# ML estimates for materials that may not exist (not calculations)

Calculations on the interface of CdS0.6875Se0.0625Te0.25 with MgSTe (68.75% Te) (substrate: Hg0.1875Mg0.8125Se(110)) with ML-HSE06 + spin-orbit coupling (remark: this method failed a lab check) yield an E_v(CdS0.6875Se0.0625Te0.25) - E_v(MgS0.3125Te0.6875) of -0.05 eV.

Calculations on Li8MgCu7O12 (space group P31m) with ML-r2SCAN, averaged at 300 K, over all directions yield an average hole effective mass of 4.2 m_0.

Calculations on Gd2TiO5 (space group Cmcm) with ML-r²SCAN yield a valence-band hole effective mass of 1.96 m_0.

With ML-r2SCAN with HSE06 band edges, we obtain for Mn on O's site in Mn2FeO3 (space group Ibam) (in the growth that favours it most) (remark: further charges may be stable) a formation energy with the Fermi level at midgap of 3.91 eV.